A fitted model's guesses

[ML-r2SCAN] SrCaNd4Ga4O14 [P4_2/mnm, No. 136], at T = 300 K: median heat-carrier MFP = 25 nm
[ML-r2SCAN+U] Rb2PbCl4 [Pnma], at 300 K: median heat-carrier MFP = 8 nm
[ML-r2SCAN+rVV10] HgMgTe2 [Cm, No. 8], at T = 300 K: median heat-carrier MFP = 18 nm
[ML-r2SCAN] TlKP2S6 [P2_1, No. 4], at T = 300 K: median heat-carrier MFP = 13 nm
[ML-r2SCAN+U] Rb2VO(P2O7) [Pnma, No. 62], at T = 300 K: median heat-carrier MFP = 2.6 nm
[ML-r2SCAN+U] SrZrZn2O6 [C2/c, No. 15], at T = 300 K: median heat-carrier MFP = 32 nm
[ML-r2SCAN] SrRuH8 [P1, No. 1], at T = 300 K: median heat-carrier MFP = 13 nm
[ML-r2SCAN] BaZn3Cd3O7 [R3], at 300 K: median heat-carrier MFP = 18 nm
[ML-r2SCAN] Mg3SeO6 [P2_1/c, No. 14], at T = 300 K: median heat-carrier MFP = 35 nm
[ML-r2SCAN] lutetium niobate [C2/c, No. 15], at T = 300 K: median heat-carrier MFP = 18 nm
[ML-r2SCAN] KNaCaPt2F12 [Pca2_1, No. 29], at T = 300 K: median heat-carrier MFP = 8 nm
[ML-r2SCAN+U] FeVSi2O6 [Pna2_1, No. 33], at T = 300 K: median heat-carrier MFP = 34 nm